trigonal Bi2S2ICl in P3m1 by ML-r2SCAN+rVV10 => splitting between the lowest and second-lowest conduction bands 0.6 eV
tetragonal RbFrS in P4/nmm by ML-r2SCAN+rVV10 => splitting between the lowest and second-lowest conduction bands 0.7 eV
BaMgZnO3 in P-4b2 by ML-r²SCAN => splitting between the lowest and second-lowest conduction bands 2.0 eV
monoclinic CH4N8O4 in Pc by ML-r2SCAN+rVV10 => splitting between the lowest and second-lowest conduction bands 0.0 eV
monoclinic Cd3Ag2F8 in C2/m by ML-r²SCAN => splitting between the lowest and second-lowest conduction bands 3.7 eV
Ba2AlTaS6 in P21/c by ML-r2SCAN+rVV10 => splitting between the lowest and second-lowest conduction bands 0.1 eV
triclinic Ge2H6Rb3Se8P in P-1 by ML-r2SCAN+rVV10 => splitting between the lowest and second-lowest conduction bands 0.2 eV
Cs4PbO4 in Cmcm by ML-r²SCAN => splitting between the lowest and second-lowest conduction bands 0.5 eV
orthorhombic CsHTe in Amm2 by ML-r2SCAN+rVV10 => splitting between the lowest and second-lowest conduction bands 2.5 eV
monoclinic V2NaRbO6 in C2/c by ML-r²SCAN => splitting between the lowest and second-lowest conduction bands 0.0 eV
NbF5 in Pnma by ML-r2SCAN+rVV10 => splitting between the lowest and second-lowest conduction bands 0.0 eV
monoclinic Rb3SnHF8 in C2/c by ML-r²SCAN => splitting between the lowest and second-lowest conduction bands 1.6 eV
triclinic Mg2Y6NaBa5Sb3O24 in P-1 by ML-r²SCAN => splitting between the lowest and second-lowest conduction bands 0.5 eV
Sc7InF24 in Pc by ML-r²SCAN => splitting between the lowest and second-lowest conduction bands 0.1 eV
rhombohedral TlNaCl2 in R-3m by ML-r2SCAN+rVV10 => splitting between the lowest and second-lowest conduction bands 2.1 eV
monoclinic Ba2RuN3O5Br3 in P2_1/m by ML-r²SCAN => splitting between the lowest and second-lowest conduction bands 0.0 eV